At the ML-r2SCAN+rVV10 level, amorphous Al73Cu10Y10Sc7 oxide (remark: a learned potential made the glass) shows a Young modulus of 140 GPa. According to ML-r2SCAN, orthorhombic In₆O₁₉Pd₃Sr₄Te(130) (space group Iba2) (from the bulk band edges) has a VBM depth below vacuum of 4.96 eV. At the ML-HSE06 level, AgNb2PS10 (space group C2/c) shows an ion-clamped dielectric constant of 5.72. According to ML-r2SCAN, monoclinic GaMgN₂₁OP₁₂ (space group P2₁/m) has a bulk modulus of 171 GPa. At the ML-r2SCAN+rVV10 level, cubic Sr₃ZnN (strontium zinc nitride) (space group Pm-3m) shows a plasma frequency of 2.68 eV. According to ML-r2SCAN, orthorhombic Ca₂TaN₃ (calcium tantalum nitride) (space group Cmc2₁) has an ion-clamped dielectric constant of 4.97. According to ML-r2SCAN, orthorhombic AlCuSb₂ (space group Pmm2) has a bulk modulus of 63 GPa. According to ML-r2SCAN, trigonal TlLaMo₂O₈ (thallium lanthanum molybdenum oxide) (space group P-3m1) has a static relative permittivity of 11.5. According to ML-r2SCAN, a dilute Ta solute in hexagonal Ti (space group P6₃/mmc) has an enthalpy of solution from the pure element of 0.33 eV. According to ML-HSE06 with spin–orbit coupling, CdSe0.625Te0.375/MgS0.0625Se0.375Te0.5625 on CdSe0.75Te0.25(001) (remark: this method failed a lab check) has a valence-band offset (CdSe₀.₆₂₅Te₀.₃₇₅ minus MgS₀.₀₆₂₅Se₀.₃₇₅Te₀.₅₆₂₅) of 0.51 eV. At the ML-r2SCAN+rVV10 level, the (520) surface of cubic Ta₃Al₂N (tantalum aluminum nitride) (space group P4₁32) shows a work function Φ of 4.08 eV. According to ML-r2SCAN with HSE06's shift, non-crystalline Al₂₂Se₆₆Te₁₂ (remark: a learned potential made the glass; this method failed a lab check) has an estimated Tauc gap of 1.21 eV.